Predictions of a model fitted to DFT for known or invented materials (not first-principles results):

ML-r2SCAN+rVV10 gives amorphous Co65Nb24Al11 oxide (remark: a learned potential made the glass) an E_form of -2.28 eV/atom.
ML-r2SCAN+rVV10 predicts that amorphous Ti26.6B15.6O20.2N37.6 (remark: a learned potential made the glass) has an E_form of -1.86 eV/atom.
ML-r2SCAN+rVV10 gives amorphous InGaTeSe (atomic ratio In:Ga:Te:Se = 8:7:48:37) (remark: a learned potential made the glass) an E_form of -0.12 eV/atom.
ML-r2SCAN+rVV10 predicts that amorphous LaSiSb (atomic ratio La:Si:Sb = 65:18:17) (remark: a learned potential made the glass) has an E_form of -0.67 eV/atom.
ML-r2SCAN+rVV10 predicts that amorphous InGeSe (atomic ratio In:Ge:Se = 2:27:71) (remark: a learned potential made the glass) has an E_form of -0.18 eV/atom.
ML-r2SCAN+rVV10 gives amorphous Si21Al9.8Zr4.2O65 (remark: a learned potential made the glass) an E_form of -3.08 eV/atom.
ML-r2SCAN+rVV10 gives amorphous Ta26.9Zn11O29.8N32.3 (remark: a learned potential made the glass) an E_form of -1.88 eV/atom.
ML-r²SCAN predicts that amorphous ZrCo (remark: a learned potential made the glass) has an E_form of -0.10 eV/atom.
ML-r2SCAN+rVV10 gives amorphous B63Si32Ca5 oxide (remark: a learned potential made the glass) an E_form of -2.72 eV/atom.
ML-r²SCAN predicts that amorphous FeNiHfB (atomic ratio Fe:Ni:Hf:B = 64:19:10:7) (remark: a learned potential made the glass) has an E_form of 0.01 eV/atom.
ML-r2SCAN+rVV10 predicts that amorphous Y63La19Nb18 oxide (remark: a learned potential made the glass) has an E_form of -3.65 eV/atom.
ML-r2SCAN+rVV10 gives amorphous Si21Al18.6O41N19.3 (remark: a learned potential made the glass) an E_form of -2.39 eV/atom.